All results below come from a machine-learned surrogate that estimates what the named method would give; none is a calculation or measurement. Some random noise has been added.

As for a defect pair in zircon, ZrSiO4 with Pt substituting for Zr next to interstitial B, the defect-pair binding energy (all species neutral, positive for attraction) with ML-predicted HSE06 comes out at 7.7 eV.
The ML-predicted r2SCAN+rVV10 relaxed separation work for the Ni(001)/LiF(110) (rock salt structure) interface with O at an areal density of 5.2 nm^-2 (remark: this method failed a lab check: a work of adhesion's change between two substrates) is about 0.92 J/m².
We report the ML-predicted r2SCAN work of separation (relaxed separated slabs minus the joined interface, per unit area, with the impurity on its preferred side) for W(110) on rock salt-type HfN(110) with S at 12.7 atoms per nm² between them (remark: not checked against measurements) as 2.1 J/m2.
Within ML-predicted HSE06, the vacancy-dopant cluster binding energy (amount by which the neutral cluster lies below all its isolated neutral parts) for the dopant-decorated vacancy Se2S2V in Si comes to 10.53 eV.
With ML-predicted r2SCAN, the relaxed separation work (lower of the values for leaving the impurity on the film or on the substrate) for Pt(111) deposited over O impurities at 7.0e14 cm⁻² on α-cristobalite-type SiO2(001) (remark: not checked against measurements) is 1.5 J/m2.
Our ML-predicted HSE06 estimate of the pairing energy (isolated neutral defects minus neutral pair, positive if bound) for the O monovacancy with a single Ga atom replacing Zr as its nearest neighbour in zircon, ZrSiO4 is 4.1 eV.
We report the ML-predicted HSE06 neutral-state binding energy for the Na interstitial as a nearest neighbour of B occupying one Al site in θ-Al2O3 as about 2.1 eV.
In this work, the film-substrate work of separation (including relaxation, with the impurity remaining on the surface where it is more stable) for the W(110)/HfC(001) (rock salt structure) junction incorporating Ti at 8.2 atoms per nm² (remark: this method has passed no lab check, and failed one on pairs that react) at the ML-predicted r2SCAN+rVV10 level is about 3.3 J/m2.
Result for the Sn(100)/Ga-ended 211 MAX-type Ti2GaC(0001) boundary decorated with 10.3 S atoms per square nanometre (remark: not checked against measurements), ML-predicted r2SCAN level, relaxed separation energy per unit area: about 0.3 J/m².
In this work, the incremental binding energy (separate cluster and interstitial minus the combined complex, all neutral) for interstitial Zn bound to the dopant-decorated vacancy B4V in silicon at the ML-predicted HSE06 level is about 4.1 eV.
Question: For the 1NN complex of an extra Nb atom between lattice sites with one W atom in an interstitial position in zinc-blende ZnS, what is the pairing energy (isolated neutral defects minus neutral pair, positive if bound) in ML-predicted HSE06? Answer: 3.37 eV.
For S substituting for O immediately neighbouring the Ni_In substitutional defect in In2O3, the binding energy (neutral pair relative to its separate neutral parts, positive if bound) at the ML-predicted HSE06 level of theory is about 0.64 eV.
ML-predicted r2SCAN dopant segregation energy for an interstitial Mo atom at the plane of contact between Sr5Ge3 and Ge(110) (remark: an idealized interface): about -2.37 eV.
If you need the neutral binding energy (referenced to the two isolated neutral defects, positive if pairing is favoured) for the Zr interstitial adjacent to substitutional Pt on the Si site in Si (Fd-3m), ML-predicted HSE06 gives 1.8 eV.
